Approximate values from a learned model.

crystal & space group & theory & lowest plasmon excitation energy [eV] \\
\hline
YTaIn4Ga & P4/mmm & ML-DFT-r2SCAN & 13.1 \\
Ni3ZnSn2 & P6/mmm & ML-DFT-r2SCAN & 14.6 \\
CoReTb & P2$_{1}$2$_{1}$2$_{1}$ & ML-DFT-r2SCAN & 15.4 \\
GaMnAl$_{2}$ & Fm$\bar{3}$m & ML-DFT-r2SCAN & 16.1 \\
SrAl3Sn & Cm & ML-DFT-r2SCAN & 12.7 \\
Ag$_{3}$Te$_{2}$ & P4mm & ML-DFT-r2SCAN & 7.8 \\
Sc$_{4}$GeSiN & P$\bar{3}$m1 & ML-DFT-r2SCAN & 15.0 \\
Na3Pt9Ga2 & Immm & ML-DFT-r2SCAN & 16.2 \\
Zn4WNi5 & P4/mmm & ML-DFT-r2SCAN & 14.6 \\
Hf$_{5}$Fe$_{2}$N$_{3}$ & R$\bar{3}$m & ML-DFT-r2SCAN & 17.5 \\
AlCuPtSn & F$\bar{4}$3m & ML-DFT-r2SCAN & 16.3 \\
Gd3Au4Sc4 & Immm & ML-DFT-r2SCAN & 12.2 \\